Zn₄Al₆Te₄S₉ (space group P4̄3m); ML-r2SCAN+rVV10; mean linear thermal expansion at 300 K 7 ppm/K
LaGa3N4 (space group Cm), N vacancy; ML-DD-RSH-CAM (remark: further charges may be stable); transition level above valence band (0/-1) 2.6 eV
beta-copper diarsenate(201̄), from the bulk band edges; ML-DFT (r2SCAN); ionization energy 7.6 eV
CuAu(101) in contact with CrB-structured NbB(010); ML-r2SCAN+rVV10 (remark: this method failed a lab check); work of separation 3.6 J/m²
Al₃WTiHf₂ (space group P6mm); ML-r2SCAN, quasi-harmonic to first order; mean linear thermal expansion at 300 K by r2SCAN 7 10⁻⁶/K
Cu₅Y₆Fe (space group Cmmm); ML-DFT (r2SCAN); plasma frequency 3.7 eV
Bi₉AgBaP₄O₂₆ (space group P2₁); ML-DFT (r2SCAN); electron effective mass 4 electron masses
PdSi/c-BN(001) stack; ML-r2SCAN with HSE06 band edges (remark: this method failed a lab check); electron barrier 3.0 eV
PtGa₂/H-terminated diamond(001) stack; ML-DFT (r2SCAN); interface energy 1.3 J/m²
lanthanum(III) fluoride (space group P3m1); ML-DFT (r2SCAN); bulk modulus 101 GPa
Ag5La4Si4O16F (space group I-4), O on F's site; ML-r2SCAN with HSE06 band edges (remark: further charges may be stable); transition level above valence band (0/-1) 1.0 eV
CaSiSe3 (space group C2/c); ML-r2SCAN+rVV10; bulk modulus 32 GPa
amorphous Ta46Hf42Zr12 oxide; ML-r2SCAN+rVV10 (remark: a learned potential made the glass); formation energy -3.4 eV/atom
GaAu₄Ag₂Ca(011̄5) (space group R3̄m); ML-DFT (r2SCAN); work function 4.0 eV
cesium sodium scandium chloride (space group Fm3̄m); ML-hybrid DFT (HSE06); estimated band gap 5.6 eV
Bi₄Na₉Rb₃ (space group Pm3̄m); ML-hybrid DFT (HSE06); estimated band gap 0.4 eV